* P6/mmm MgB2(0001) on I-42d CuAlS2(101): ML-r²SCAN+rVV10 (remark: this method failed a lab check) work of separation 1.6 J m⁻²
* film of AcH2(110) on KLaO2(0001): ML-r²SCAN+rVV10 (remark: this method failed a lab check) work of separation 0.5 J m⁻²
* film of RuO2(110) on RbDyS2(11-20): ML-r²SCAN+rVV10 (remark: this method failed a lab check) work of separation 1.2 J m⁻²
* film of Bi2MoO6(100) on MgAl2C2(10-11): ML-r²SCAN+rVV10 (remark: this method failed a lab check) work of separation 1.4 J m⁻²